monoclinic AgMgHgAlO4(001) (P2/m) by ML-r2SCAN+rVV10 => E_vac − E_VBM 4.81 eV
CsNi2SnO3(AsO4) (R-3), (0001) surface by ML-r2SCAN+U+rVV10 => E_vac − E_VBM 3.88 eV
orthorhombic Rb2GeS4(101) (Pnma) by ML-r2SCAN => E_vac − E_VBM 4.55 eV
orthorhombic Ba3Ge3Se5S2(012) (Pmmn) by ML-r2SCAN+rVV10 => E_vac − E_VBM 4.66 eV
Ac3GaSe6 (Cmc21), (110) surface by ML-r2SCAN+rVV10 => E_vac − E_VBM 4.91 eV
NaBa2CuO4 (P4/mmm), (212) surface by ML-r2SCAN => E_vac − E_VBM 3.45 eV
monoclinic ordered IrBiTe0.5Se0.5(201) (P21) by ML-r2SCAN+rVV10 => E_vac − E_VBM 4.74 eV
orthorhombic Ac2HfS5(013) (Pnma) by ML-r2SCAN => E_vac − E_VBM 5.49 eV